ML estimates (not calculations)

Compound  Theory  Minimum distance across the interface d_min [Å]
BaMoO3(100) on tetragonal HfO2(001)  ML-r2SCAN+rVV10  2.0
Ar(111) on PbF2(110)  ML-r2SCAN+rVV10  3.5
cubic LaAlO3(110) on WSe2(0001)  ML-r2SCAN+rVV10  3.0
Fd-3m PrPt2(110) on Fm-3m CsH(110)  ML-r2SCAN+rVV10  1.9